# Predictions of a model fitted to DFT for possibly hypothetical materials

1. KTaO3–Sr0.5Ca0.5HfO3 heterointerface, (001) orientation, at the in-plane lattice constant of AgSbO3: an ML model of a dielectric-dependent hybrid + SOC (remark: this method failed a lab check) conduction band offset Ec(Sr0.5Ca0.5HfO3) − Ec(KTaO3) 2.56 eV
2. K0.5Na0.5TaO3–KTa0.75Nb0.25O3 heterointerface, (001) orientation, at the in-plane lattice constant of Sr0.5Pb0.5Zr0.75Ge0.25O3: an ML model of a dielectric-dependent hybrid + SOC (remark: this method failed a lab check) conduction band offset Ec(KTa0.75Nb0.25O3) − Ec(K0.5Na0.5TaO3) -0.34 eV
3. β-(Al0.75In0.25)2O3–β-Al0.75In0.5Ga0.75O3 heterointerface, (001) orientation, at the in-plane lattice constant of β-Al1.25In0.25Ga0.5O3: an ML model of a dielectric-dependent hybrid + SOC (remark: this method failed a lab check) conduction band offset Ec(β-Al0.75In0.5Ga0.75O3) − Ec(β-Al1.5In0.5O3) -0.79 eV
4. β-(In0.125Ga0.875)2O3–β-Al1.25In0.25Ga0.5O3 heterointerface, (−201) orientation, at the in-plane lattice constant of β-Al0.5Ga1.5O3: an ML model of a dielectric-dependent hybrid + SOC (remark: this method failed a lab check) conduction band offset Ec(β-Al1.25In0.25Ga0.5O3) − Ec(β-In0.25Ga1.75O3) 0.82 eV
5. β-Al0.25In0.25Ga1.5O3/β-AlIn0.25Ga0.75O3 on β-Al0.75Ga1.25O3(−201): an ML model of a dielectric-dependent hybrid + SOC (remark: this method failed a lab check) conduction band offset Ec(β-AlIn0.25Ga0.75O3) − Ec(β-Al0.25In0.25Ga1.5O3) 0.54 eV
6. LaScO3–BaTiO3 heterointerface, (001) orientation, at the in-plane lattice constant of KTaO3: an ML model of a dielectric-dependent hybrid + SOC (remark: this method failed a lab check) conduction band offset Ec(BaTiO3) − Ec(LaScO3) -2.83 eV
7. β-(In0.125Ga0.875)2O3–β-Al0.75In0.5Ga0.75O3 heterointerface, (010) orientation, at the in-plane lattice constant of β-AlIn0.5Ga0.5O3: an ML model of a dielectric-dependent hybrid + SOC (remark: this method failed a lab check) conduction band offset Ec(β-Al0.75In0.5Ga0.75O3) − Ec(β-In0.25Ga1.75O3) 0.22 eV
8. Sr0.5Pb0.5SnO3–BaSnO3 heterointerface, (001) orientation, at the in-plane lattice constant of SrHfO3: an ML model of a dielectric-dependent hybrid + SOC (remark: this method failed a lab check) conduction band offset Ec(BaSnO3) − Ec(Sr0.5Pb0.5SnO3) -0.88 eV
9. β-Al0.5In0.25Ga1.25O3–β-AlIn0.5Ga0.5O3 heterointerface, (010) orientation, at the in-plane lattice constant of β-Al0.25Ga1.75O3: an ML model of a dielectric-dependent hybrid + SOC (remark: this method failed a lab check) conduction band offset Ec(β-AlIn0.5Ga0.5O3) − Ec(β-Al0.5In0.25Ga1.25O3) -0.21 eV
10. PbTiO3–AgTa0.5Sb0.5O3 heterointerface, (001) orientation, at the in-plane lattice constant of BaZr0.75Ti0.25O3: an ML model of a dielectric-dependent hybrid + SOC (remark: this method failed a lab check) conduction band offset Ec(AgTa0.5Sb0.5O3) − Ec(PbTiO3) 0.45 eV
11. β-Al1.5In0.25Ga0.25O3–β-Al0.5In0.5GaO3 heterointerface, (001) orientation, at the in-plane lattice constant of β-Al0.5Ga1.5O3: an ML model of a dielectric-dependent hybrid + SOC (remark: this method failed a lab check) conduction band offset Ec(β-Al0.5In0.5GaO3) − Ec(β-Al1.5In0.25Ga0.25O3) -0.95 eV
12. BiAl0.25Sc0.75O3–KNbO3 heterointerface, (001) orientation, at the in-plane lattice constant of NdScTe3: an ML model of a dielectric-dependent hybrid + SOC (remark: this method failed a lab check) conduction band offset Ec(KNbO3) − Ec(BiAl0.25Sc0.75O3) -1.09 eV
13. β-AlGaO3–β-Ga2O3 heterointerface, (−201) orientation, at the in-plane lattice constant of β-In0.25Ga1.75O3: an ML model of a dielectric-dependent hybrid + SOC (remark: this method failed a lab check) conduction band offset Ec(β-Ga2O3) − Ec(β-AlGaO3) -0.81 eV
14. PbTiO3–Ba0.5Ca0.5Hf0.75Ge0.25O3 heterointerface, (001) orientation, at the in-plane lattice constant of SrTiO3: an ML model of a dielectric-dependent hybrid + SOC (remark: this method failed a lab check) conduction band offset Ec(Ba0.5Ca0.5Hf0.75Ge0.25O3) − Ec(PbTiO3) 2.45 eV
15. K0.5Na0.5TaO3–NaNbO3 heterointerface, (001) orientation, at the in-plane lattice constant of SrTiO3: an ML model of a dielectric-dependent hybrid + SOC (remark: this method failed a lab check) conduction band offset Ec(NaNbO3) − Ec(K0.5Na0.5TaO3) -0.47 eV
16. CaTiO3–PbTiO3 heterointerface, (001) orientation, at the in-plane lattice constant of SrTiO3: an ML model of a dielectric-dependent hybrid + SOC (remark: this method failed a lab check) conduction band offset Ec(PbTiO3) − Ec(CaTiO3) -0.32 eV